Surrogate-model predictions

| Compound | Theory | Remark | Work of separation [J/m²] |
|---|---|---|---|
| cubic Co2MnSi (110) on tetragonal Na2HgO2 (001) | estimated r2SCAN+rVV10 | this method failed a lab check: work of separation | 0.56 |
| tetragonal NbAs (001) on cubic ZrRh3 (100) | estimated r2SCAN+rVV10 | - | 4.85 |
| cubic TmMg (110) on orthorhombic LaGaO3 (100) | estimated r2SCAN+rVV10 | this method failed a lab check: work of separation | 2.69 |
| orthorhombic Mo2C (101) on hexagonal Hf2S (10-10) | estimated r2SCAN+rVV10 | - | 3.59 |
| hexagonal VB2 (10-11) on hexagonal BeO (10-10) | estimated r2SCAN+rVV10 | this method failed a lab check: work of separation | 0.78 |
| Fm-3m NdTe(100) on P63/mmc Hf(10-10) | estimated r2SCAN+rVV10 | - | 1.82 |
| R3m BaTiO3(11-20) on I-42d CuGaSe2(110) | estimated r2SCAN+rVV10 | - | 1.09 |
| orthorhombic PtGe2 (110) on rhombohedral NaHoS2 (10-14) | estimated r2SCAN+rVV10 | this method failed a lab check: work of separation | 0.67 |
| Im-3m Cs(111) on R-3m Sb2Te3(0001) | estimated r2SCAN+rVV10 | this method failed a lab check: work of separation | 0.66 |
| hexagonal Pt2Ge (10-10) on hexagonal Ru (10-10) | estimated r2SCAN+rVV10 | - | 4.15 |
| cubic CdS (110) on cubic Sr3BiN (110) | estimated r2SCAN+rVV10 | - | 1.28 |
| I4/mmm Ba2ZrO4(110) on Fm-3m K2Pt(110) | estimated r2SCAN+rVV10 | - | 0.73 |
| cubic HoHg (100) on cubic AgBr (100) | estimated r2SCAN+rVV10 | this method failed a lab check: work of separation | 2.18 |
| tetragonal CuGaSe2 (110) on cubic SrTiO3 (110) | estimated r2SCAN+rVV10 | - | 1.01 |
| orthorhombic CoB (110) on cubic Ge (110) | estimated r2SCAN+rVV10 | this method failed a lab check: work of separation | 3.21 |
| cubic PtAl (110) on hexagonal TaSi2 (10-10) | estimated r2SCAN+rVV10 | - | 4.16 |